tetragonal AgCu2AsSe4 in I-42m; ML-r²SCAN; incompressibility 62 GPa
HgBe4Te5 in R3m; ML-r2SCAN+rVV10; incompressibility 57 GPa
hexagonal Pt4CuIn4 in P-6m2; ML-r²SCAN; incompressibility 138 GPa
monoclinic NaLi2Bi3S6 in C2/m; ML-r2SCAN+rVV10; incompressibility 49 GPa
defect wurtzite C2HN3; ML-r²SCAN; incompressibility 269 GPa
rhombohedral NiCr2GeO6 in R3; ML-r²SCAN; incompressibility 231 GPa
ScGeSe3 in P-31m; ML-r2SCAN+rVV10; incompressibility 31 GPa
tetragonal NiCu2N in P4/mmm; ML-r²SCAN; incompressibility 172 GPa